Surrogate-model predictions

[ML-predicted r2SCAN+rVV10] Cmcm FeAl6(001)/I4/mmm Bi2O2Se(101) (remark: this method failed a lab check: work of separation): work of separation = 1.73 J/m²
[ML-predicted r2SCAN+rVV10] Pmmn Cu3Ge(001)/Cmcm TlI(001) (remark: this method failed a lab check: work of separation): work of separation = 0.78 J/m²
[ML-predicted r2SCAN+rVV10] P6/mmm NbAu2(10-10)/C2/c NdNbO4(010) (remark: this method failed a lab check: work of separation): work of separation = 1.97 J/m²
[ML-predicted r2SCAN+rVV10] Ia-3 Lu2O3(110)/Pnma P2O5(100): work of separation = 0.62 J/m²
[ML-predicted r2SCAN+rVV10] Pm-3m Pd3Sn(100)/Fm-3m SrF2(110) (remark: this method failed a lab check: work of separation): work of separation = 0.55 J/m²
[ML-predicted r2SCAN+rVV10] P-3m1 PtSe2(0001) on C2221 Y3TaO7(110) (remark: this method failed a lab check: work of separation): work of separation = 0.53 J/m²
[ML-predicted r2SCAN+rVV10] P63/mmc Zr(10-10)/P-3m1 PtTe2(0001): work of separation = 2.49 J/m²
[ML-predicted r2SCAN+rVV10] P-6m2 MoC(10-10)/Fm-3m Al(100): work of separation = 4.35 J/m²
[ML-predicted r2SCAN+rVV10] Pm-3m TbMg(100)/P-3m1 BaMg2As2(0001) (remark: this method failed a lab check: work of separation): work of separation = 1.58 J/m²
[ML-predicted r2SCAN+rVV10] corundum-structured Al2O3(01−12) with a Ce(111) overlayer (remark: this method failed a lab check: a work of adhesion's change between two substrates): work of separation = 1.6 J/m²
[ML-predicted r2SCAN+rVV10] Fm-3m VN(100)/Fm-3m Pb(100): work of separation = 0.8 J/m²
[ML-predicted r2SCAN+rVV10] Pbam Ti9Se2(100)/R-3m Pt2Te3(0001): work of separation = 2.15 J/m²
[ML-predicted r2SCAN+rVV10] Pnma SrNbO3(010)/Fm-3m NiO(100) (remark: this method failed a lab check: work of separation): work of separation = 2.42 J/m²
[ML-predicted r2SCAN+rVV10] InTaO4(010) with a Nb(110) overlayer (remark: this method failed a lab check: a work of adhesion's change between two substrates): work of separation = 2.71 J/m²
[ML-predicted r2SCAN+rVV10] Pnma SrRuO3(010)/P-3m1 CaMg2Sb2(0001) (remark: this method failed a lab check: work of separation): work of separation = 2.54 J/m²
[ML-predicted r2SCAN+rVV10] P63/mmc Be(0001)/I41md TaP(101): work of separation = 2.8 J/m²